Q: What does ML-DFT-r2SCAN give for SnAlV4C2 (space group P-6m2, No. 187)?
A: The absolute DOS spin polarization at E_F is 1.3 %.

Task: estimate the ML-r2SCAN+rVV10 result for MnCoSe3F (space group C2/m).
Answer: absolute DOS spin polarization at E_F 48.1 %

Task: estimate the ML-DFT-r2SCAN result for GaZn2Ni (space group P4/mmm, No. 123).
Answer: absolute DOS spin polarization at E_F 5.0 %

Task: estimate the ML-DFT-r2SCAN result for RuZrB2 (space group Pnma, No. 62).
Answer: absolute DOS spin polarization at E_F 2.7 %

Q: What does ML-DFT-r2SCAN give for Mn15Ni16Pd (space group Fm-3m)?
A: The absolute DOS spin polarization at E_F is 41.6 %.

Task: estimate the ML-DFT-r2SCAN result for Sn8CuMg7Li16 (space group F-43m, No. 216).
Answer: absolute DOS spin polarization at E_F 11.6 %

Q: What does ML-r2SCAN+rVV10 give for Mg3Ga2B4Ir6Ru3 (space group R3m, No. 160)?
A: The absolute DOS spin polarization at E_F is 2.9 %.

Task: estimate the ML-DFT-r2SCAN result for La3RuP3 (space group P4/nmm).
Answer: absolute DOS spin polarization at E_F 4.1 %